Properties predicted by machine learning for possibly hypothetical materials (not first-principles results):

| formula | functional | valence band step from BiVO4 to MgSc2S4 [eV] |
|---|---|---|
| cubic MgSc2S4(110)/orthorhombic BiVO4(010) heterostructure | ML-r2SCAN+rVV10 with HSE06 band edges | 1.74 |